Formula	Method	Remark	ε_s
amorphous Si85In15 oxide	ML-r2SCAN meta-GGA	a learned potential made the glass	4.97
amorphous As21Se46S26Te7	ML-r2SCAN meta-GGA	a learned potential made the glass	10.1